# Predictions of a model fitted to DFT for materials that may not exist (not first-principles results)

Calculations on a (211) slab of Pt₂MgBi (P4̄3m, #215) with ML-r²SCAN yield a work function of 4.2 eV.

Calculations on amorphous aluminum silicon oxynitride (Si/(Al+Si) = 0.26, N/(N+O) = 0.5) with ML-r²SCAN+rVV10 (remark: a learned potential made the glass) yield a Young's modulus of 195 GPa.

With ML-r²SCAN, we obtain for Ba₂NdAlO₅ (P2₁, #4) a formation energy of -3.3 eV per atom.

Calculations on a (101̄) slab of B₁₄H₈AsN₅ (C2/c, #15) (from the bulk band edges) with ML-r²SCAN+rVV10 yield an ionization potential of 5.9 eV.

Calculations on Mg at infinite dilution in P (elemental phosphorus) (R3̄m, #166) with ML-r²SCAN+rVV10 yield a heat of solution from its element of -0.2 eV.

With ML-r²SCAN+rVV10 with HSE06 band edges, we obtain for a film of TiN (001) on ZrO₂ (210) (polar orthorhombic hafnia type) an electron barrier of 1.3 eV.

With ML-r²SCAN+rVV10, we obtain for Sr2Ca2SnBi6Pd4 (P-3m1) a predicted band gap of 0.0 eV.

With an ML model of the study of a defect (r²SCAN+rVV10, against HSE06's band edges), we obtain for an interstitial H atom (Hᵢ) in magnesium scandium sulfide thiospinel (remark: further charges may be stable) a defect's formation energy in mid-gap, under the growth that favours it of 1.4 eV.